Rough figures, taken from calculations and perturbed at random

Crystal, Space group, Case, Method, Remark, Result
beta-silicon nitride, -, carbon substituting for nitrogen paired with carbon substituting for nitrogen, approximate HSE06, -, "binding energy Eb (p-type limit, EF = Ev, isolated defects minus complex) 0.09 eV"
monoclinic hafnia, "P21/c, monoclinic", hydrogen at an interstitial site paired with tin substituting for hafnium, approximate HSE06, -, "binding energy Eb (EF = Ev + Eg/2, isolated defects minus complex) 0.03 eV"
indium phosphide (InP), -, silicon substituting for indium paired with selenium substituting for phosphorus, approximate HSE06, -, "binding energy Eb ((Se_P–Si_In)²⁺ from Se_P⁺ + Si_In⁺, isolated defects minus complex) -0.53 eV"
gallium nitride (GaN), -, zinc substituting for gallium paired with lithium substituting for gallium, approximate HSE06, -, "binding energy Eb ((Li_Ga–Zn_Ga)⁻ from Li_Ga⁰ + Zn_Ga⁻, isolated defects minus complex) 0.05 eV"
bixbyite indium(III) oxide, -, hydrogen at an interstitial site paired with tungsten substituting for indium, approximate HSE06, -, "binding energy Eb (neutral pair from neutral constituents, isolated defects minus complex) -0.32 eV"
gallium arsenide (GaAs), -, zinc substituting for gallium paired with copper substituting for gallium, approximate HSE06, -, "binding energy Eb ((Cu_Ga–Zn_Ga)⁰ from Cu_Ga⁰ + Zn_Ga⁻ + h⁺, isolated defects minus complex) -0.43 eV"
2H-molybdenum disulphide, "P63/mmc, hexagonal", phosphorus substituting for sulfur paired with carbon substituting for sulfur, approximate HSE06, -, "binding energy Eb ((C_S–P_S)⁻ from C_S⁰ + P_S⁻, isolated defects minus complex) 0.75 eV"
monoclinic zirconium dioxide, -, carbon substituting for oxygen paired with carbon substituting for oxygen, approximate HSE06, a level of C_O–C_O may be missing, "binding energy Eb (neutral pair from neutral constituents, isolated defects minus complex) 4.72 eV"
α-quartz silica, -, carbon substituting for oxygen paired with carbon substituting for oxygen, approximate HSE06, C_O–C_O(-4) may not be converged, "binding energy Eb (n-type limit, EF = Ec, isolated defects minus complex) -2.61 eV"
HZO (HfZrO4), "Pc, monoclinic", "yttrium substituting for hafnium paired with titanium substituting for hafnium, modeled as an ordered alloy", approximate HSE06, -, "binding energy Eb ((Ti_Hf–Y_Hf)²⁻ from Ti_Hf⁻ + Y_Hf⁻, isolated defects minus complex) -0.2 eV"
cadmium telluride (CdTe), -, arsenic substituting for tellurium paired with arsenic substituting for tellurium, approximate HSE06, a lower state of As_Te–As_Te(+1) may be missing; the host may rearrange around As_Te(+1), "binding energy Eb ((As_Te–As_Te)⁺ from As_Te⁰ + As_Te⁺, isolated defects minus complex) 1 eV"
α-aluminum oxide, "R-3c, rhombohedral", magnesium substituting for aluminum paired with carbon substituting for oxygen, approximate HSE06, -, "binding energy Eb ((C_O–Mg_Al)²⁺ from C_O³⁺ + Mg_Al⁻, isolated defects minus complex) 2.09 eV"
rutile GeO2, P42/mnm, As on Ge's site next to N on O's site, approximate HSE06, -, "binding energy Eb ((As_Ge–N_O)⁺ from As_Ge⁺ + N_O⁰, isolated defects minus complex) 0.24 eV"
hexagonal La2O3, P-3m1, Al on La's site next to Y on La's site, approximate HSE06, the host may rearrange around Al_La–Y_La(+1), "binding energy Eb (Fermi level at the host's own trapped hole's level, isolated defects minus complex) -0.28 eV"
beta-gallium(III) oxide, -, hydrogen at an interstitial site paired with chlorine substituting for oxygen, approximate HSE06, -, "binding energy Eb (EF = Ev + Eg/2, isolated defects minus complex) -0.57 eV"
germanium (Ge), -, substitutional carbon atom paired with a substitutional carbon atom, approximate HSE06, -, "binding energy Eb (neutral pair from neutral constituents, isolated defects minus complex) -1.25 eV"
hafnium silicate (HfSiO4), "I41/amd, tetragonal", phosphorus substituting for silicon paired with phosphorus substituting for silicon, approximate HSE06, -, "binding energy Eb ((P_Si–P_Si)²⁺ from P_Si⁺ + P_Si⁺, isolated defects minus complex) -0.7 eV"
α-calcium fluoride, -, oxygen substituting for fluorine paired with lanthanum substituting for calcium, approximate HSE06, -, "binding energy Eb ((La_Ca–O_F)⁺ from La_Ca⁺ + O_F⁰, isolated defects minus complex) 0.57 eV"
magnesium oxide (MgO), -, scandium substituting for magnesium paired with scandium substituting for magnesium, approximate HSE06, -, "binding energy Eb (n-type limit, EF = Ec, isolated defects minus complex) 0.92 eV"
diamond cubic Si, Fd-3m, In on Si's site next to interstitial Fe, approximate HSE06, -, "binding energy Eb (p-type limit, EF = Ev, isolated defects minus complex) 0.66 eV"